Machine-learning estimates for materials that may not exist

[ML-HSE] CaSiO3 in P-1, N on O's site (remark: further charges may be stable): trap level Et − Ev (0/-1) = 2.6 eV
[ML-r²SCAN with HSE06 band edges] Sc2SeS2 in Immm, magnesium incorporated on the scandium sublattice (remark: further charges may be stable): trap level Et − Ev (0/-1) = 0.1 eV
[ML-DD-RSH-CAM] CaLa2MnF12 in Cmmm, aluminum incorporated on the manganese sublattice (remark: further charges may be stable): trap level Et − Ev (0/-1) = 4.0 eV
[ML-r²SCAN+rVV10 with HSE06 band edges] AgCuCdSiSe4 in I-4, vacancy on the cadmium sublattice (remark: further charges may be stable): trap level Et − Ev (0/-1) = 0.1 eV
[ML-HSE] Sc2WO6 in P42/mnm, Mg on Sc's site (remark: further charges may be stable): trap level Et − Ev (0/-1) = 0.6 eV
[ML-r²SCAN+rVV10 with HSE06 band edges] CaZn2As2 in P-3m1, Ca vacancy (remark: further charges may be stable): trap level Et − Ev (0/-1) = 0.0 eV
[ML-HSE] TiO2 (titania) in P21/c, gallium incorporated on the titanium sublattice (remark: further charges may be stable): trap level Et − Ev (0/-1) = 0.5 eV
[ML-r²SCAN with HSE06 band edges] Sr4Hf3SnO12 in P-1, vanadium incorporated on the hafnium sublattice (remark: further charges may be stable): trap level Et − Ev (0/-1) = 3.4 eV
[ML-HSE] AlTaO4 (aluminium tantalate) in C2/m, titanium incorporated on the aluminum sublattice (remark: further charges may be stable): trap level Et − Ev (0/-1) = 5.5 eV
[ML-r²SCAN with HSE06 band edges] Cu2IrO4 in Fddd, nitrogen incorporated on the oxygen sublattice (remark: further charges may be stable): trap level Et − Ev (0/-1) = 0.9 eV
[ML-DD-RSH-CAM] Y3TeO3 in C2/m, oxygen-on-tellurium antisite defect (remark: further charges may be stable): trap level Et − Ev (0/-1) = 0.9 eV
[ML-r²SCAN with HSE06 band edges] Bi2Mg4O9 in P-3c1, Li on Mg's site (remark: further charges may be stable): trap level Et − Ev (0/-1) = 1.2 eV